orthorhombic AgGaS2, Er_Ga defect, growth conditions giving the lowest defect formation energy
functional: ML-r²SCAN with HSE06 band edges
remark: further charges may be stable
formation energy with Fermi level in mid gap: 1.07 eV

Ca3In2Si3O12 (space group Ia-3d), N on O's site, in the growth that favours it most
functional: ML-r²SCAN with HSE06 band edges
remark: further charges may be stable
formation energy with Fermi level in mid gap: 2.91 eV

GeSiSb2As2 (space group Pbam, No. 55), S_As defect, growth conditions giving the lowest defect formation energy
functional: ML-r²SCAN with HSE06 band edges
remark: further charges may be stable
formation energy with Fermi level in mid gap: 1.18 eV

Ba2ZnGe2O7 (space group P-421m), interstitial H, in the growth that favours it most
functional: ML-r²SCAN with HSE06 band edges
remark: further charges may be stable
formation energy with Fermi level in mid gap: 0.56 eV

LaVO4 (space group I4_1/a, No. 88), vanadium-on-O antisite defect
functional: an ML model of the study of a defect (r²SCAN, against HSE06's band edges)
remark: further charges may be stable
defect's formation energy in mid-gap, under the growth that favours it: 1.28 eV

Mg2Ni3O8 (space group C2/m, No. 12), Rh_Ni defect
functional: an ML model of the study of a defect (r²SCAN, against HSE06's band edges)
remark: further charges may be stable
defect's formation energy in mid-gap, under the growth that favours it: 0.21 eV

MgIn2S4 (space group I-4), S on In's site, in the growth that favours it most
functional: ML-r²SCAN with HSE06 band edges
remark: further charges may be stable
formation energy with Fermi level in mid gap: 2.42 eV

BaSc4O7 (space group Pmn2_1, No. 31), V_O defect, growth conditions giving the lowest defect formation energy
functional: ML-r²SCAN with HSE06 band edges
remark: further charges may be stable
formation energy with Fermi level in mid gap: -1.87 eV

Ga8As7P (space group F-43m, No. 216), H_i defect, growth conditions giving the lowest defect formation energy
functional: ML-r²SCAN with HSE06 band edges
remark: further charges may be stable
formation energy with Fermi level in mid gap: 2.17 eV

defect chalcopyrite ZnAl2Te4, F_Te defect, growth conditions giving the lowest defect formation energy
functional: ML-r²SCAN+rVV10 with HSE06 band edges
remark: further charges may be stable
formation energy with Fermi level in mid gap: 2.05 eV

LiYZnP2 (space group P3m1, No. 156), Sn_P defect, growth conditions giving the lowest defect formation energy
functional: ML-r²SCAN with HSE06 band edges
remark: further charges may be stable
formation energy with Fermi level in mid gap: 1.43 eV

SrAl4O7 (space group Pmn2_1, No. 31), O_i defect, growth conditions giving the lowest defect formation energy
functional: ML-r²SCAN with HSE06 band edges
remark: further charges may be stable
formation energy with Fermi level in mid gap: 1.96 eV

TiS2 (space group R-3m), interstitial Zn
functional: an ML model of the study of a defect (r²SCAN+rVV10, against HSE06's band edges)
remark: further charges may be stable
defect's formation energy in mid-gap, under the growth that favours it: 0.62 eV

GaAl3N4 (space group Pm, No. 6), Mn_Al defect
functional: an ML model of the study of a defect (r²SCAN, against HSE06's band edges)
remark: further charges may be stable
defect's formation energy in mid-gap, under the growth that favours it: 1.49 eV

In2Pt4WSe2O16 (space group Pc), Pt on W's site, in the growth that favours it most
functional: ML-r²SCAN+rVV10 with HSE06 band edges
remark: further charges may be stable
formation energy with Fermi level in mid gap: 1.94 eV

AgInZrSe3 (space group Cmcm, No. 63), Zr_Ag defect, growth conditions giving the lowest defect formation energy
functional: ML-r²SCAN with HSE06 band edges
remark: further charges may be stable
formation energy with Fermi level in mid gap: 1.51 eV